ML-DFT-r2SCAN gives KAsClF3 (R-3, no. 148) a mean electron mass of 2.9 m_e.

ML-DFT-r2SCAN gives ErCuS2 (Pnma) a mean electron mass of 0.77 m_e.

ML-r²SCAN+U predicts that Sn5O8 (tin oxide) (Cm, no. 8) has a mean electron mass of 0.71 m_e.

ML-r²SCAN+rVV10 gives C13H9ZnOSe (P21, no. 4) a mean electron mass of 5.4 m_e.

ML-r²SCAN+rVV10 predicts that C10H20Cl2MgN4O10 (P-1, no. 2) has a mean electron mass of 10.6 m_e.

ML-r²SCAN+rVV10 predicts that PbTl2PuS3O (P-1, no. 2) has a mean electron mass of 9.9 m_e.

ML-r²SCAN+rVV10 gives PuCuH2Cl8 (P-1, no. 2) a mean electron mass of 14.2 m_e.

ML-DFT-r2SCAN gives Mn3MoO6 (R-3) a mean electron mass of 1.88 m_e.